Surrogate-model predictions

We ran ML-predicted r²SCAN+rVV10 on hexagonal Pm(0001)/orthorhombic titanium digermanide (010) and found that its work of separation is 2.5 J/m2. We ran ML-predicted r²SCAN+rVV10 on Fm-3m Na2O(110) on Pn-3m SiC2N4(110) and found that its work of separation is 0.7 J/m2. When hexagonal Nb₃Te₄(101̄0)/cubic LaMg(100) is calculated with ML-predicted r²SCAN+rVV10, the work of separation is 1.6 J/m2. We ran ML-predicted r²SCAN+rVV10 on the hafnium(0001)–α-silicon nitride-type silicon nitride (101̄0) interface (remark: this method failed its lab check) and found that its work of separation is 3.5 J/m2. When tetragonal Hf₅Te₄(100)/orthorhombic nickel diantimonide (010) is calculated with ML-predicted r²SCAN+rVV10, the work of separation is 1.2 J/m2. When cubic platinum(110)/tetragonal barium peroxide (001) is calculated with ML-predicted r²SCAN+rVV10 (remark: this method failed a lab check: work of separation), the work of separation is 1.1 J/m2. We ran ML-predicted r²SCAN+rVV10 on tetragonal Hf₅Te₄(110)/rhombohedral Bi₃Se₄(0001) and found that its work of separation is 0.8 J/m2. We ran ML-predicted r²SCAN+rVV10 on P63/mmc BN(0001) on P-3m1 MgBe2N2(0001) and found that its work of separation is 0.3 J/m2. When hexagonal osmium(101̄0)/hexagonal dihafnium sulfide (0001) is calculated with ML-predicted r²SCAN+rVV10, the work of separation is 5.6 J/m2. When cubic LaMg(110)/tetragonal indium(101) is calculated with ML-predicted r²SCAN+rVV10, the work of separation is 1.8 J/m2. When cubic PrPt₂(100)/cubic PtAl(100) is calculated with ML-predicted r²SCAN+rVV10, the work of separation is 2.9 J/m2. When orthorhombic Ru₅Si₃(110)/cubic yttrium hexaboride (110) is calculated with ML-predicted r²SCAN+rVV10, the work of separation is 4.7 J/m2.